Estimates, from a fitted model

# ML-estimated band gap [eV]
La4Fe(PSe5)2 = 1.08
InRb3S3 = 3.16
MoS1.61Se0.39 = 1.83
RuAs4 = 0.31
CsBaAsS3.92Se0.08 = 2.75
orthorhombic InSmBa2S5 (Cmc21, #36) = 2.85
Au2Eu2Cs2O7 = 2.13
Zn2Rb3I7 = 4.12
ScYSi2O7 = 6.56
SGa6 = 1.06
MnCaF9 = 2.89
In0.9Sc0.1Se2 = 1.51
BaK2As2S6 = 2.59
Bi3In2IS7 = 1.56
Sr2V2Se3S15 = 1.43
CsGaGeS4 (Fdd2) = 3.47
NdWN3 = 1.28
Ga3SiTl3Se8 = 2.14
cubic Cs6PO5Cl (F-43m, #216) = 3.83
Cd0.99Ag0.01Te = 1.49
Hg3K2Se4 = 1.86
InCu3S2.2B0.8 = 1.65
cubic CsTi0.08W1.92O6 (Fd-3m, #227) = 2.68
Sc5Cu2HO10 = 2.70
HgFe2Cs2P6O19 = 2.69
KLiN2O6 = 4.22
Hg3P0.2As0.8Se4Br = 2.15
monoclinic YSi2AlO7 (C2, #5) = 7.61
PbTi0.5Zr0.5SeO6 = 3.44
Fe2CsBr6 = 2.56
RuRh2Cu3O9 = 0.54
WHf3N6 = 1.85